Formula; Functional; Remark; Result
largely disordered Tl3Pd deposited on Al2O3, with 4.5 interfacial O atoms per nm²; ML-r2SCAN; "a learned potential made the glass; this method failed a lab check"; metal gate effective work function 5.05 eV
interface between NbIr and Cd2SeTe(001); ML-r²SCAN with HSE06 band edges; this method failed a lab check; Schottky barrier Φ_n 0.09 eV